Approximate values from a learned model for known or invented materials (not simulated directly):

- body-centered tetragonal In, dilute-limit Ni incorporation: ML-r2SCAN meta-GGA heat of solution from its element 0.95 eV
- nickel rhodium germanide (Ni7RhGe8) (P-1), (-1 1 1) slab: ML-RPBE adsorption energy of N by RPBE 0.89 eV
- hafnium titanium oxide (HfTiO4) (I41/amd), hafnium–titanium anti-site defect pair, charge: 0: ML-r2SCAN meta-GGA energy to exchange two nearby atoms 1.80 eV
- In0.375Al0.5625Ga0.0625N/Al0.8125Ga0.1875N on GaN(0001): ML-HSE06+SOC (remark: this method failed a lab check) electron barrier from the first layer into the second 1.48 eV
- Al3Sc(111) on K-ended KMgF3(001) (cubic perovskite structure): ML-r2SCAN+rVV10 (remark: this method failed a lab check) work of separation 0.34 J/m²
- niobium sulfide (Nb3S) (Pm-3n), (2 1 0) slab: ML-r2SCAN meta-GGA work function 3.90 eV
- KMn2InMoO10 (P-1), point defect Cl_O: ML-HSE06 hybrid DFT (remark: further charges may be stable) transition level above valence band (0/-1) 2.77 eV
- CuAl2SbO6 (Pna21): ML-r2SCAN+rVV10 (remark: without LO-TO splitting) top optical phonon 844 cm-1
- WSi2 on In2AsP(001): ML-r2SCAN meta-GGA interface energy 1.86 J/m²
- 4H-SiC channel with an amorphous Nb2O5 dielectric: ML-r2SCAN with hybrid band edges (remark: a learned potential made the glass; this method failed a lab check) electron barrier -0.19 eV
- amorphous Ge8As2Se90: ML-r2SCAN+rVV10 (remark: a learned potential made the glass) Young's modulus 12.0 GPa
- Fm-3m SrTe(100) on Pnma LaInO3(100): ML-r2SCAN+rVV10 (remark: this method failed a lab check) work of separation 0.79 J/m²
- zirconium beryllium carbide (Zr2Be2C3) (R-3m): ML-r2SCAN meta-GGA shear modulus 194 GPa
- Sc6Ge5Sn (Cmmm): ML-r2SCAN meta-GGA energy of formation -0.80 eV/atom
- LiMgPtGe (F-43m): ML-r2SCAN meta-GGA shear modulus 43.1 GPa
- rubidium cobalt fluoride (Rb3Co2F9) (C2/c): ML-r2SCAN+U hole mass 45 m_e